SrSbF5 [Cc, monoclinic] by ML-r2SCAN -> predicted smallest direct gap including spin–orbit coupling (SOC) 5.21 eV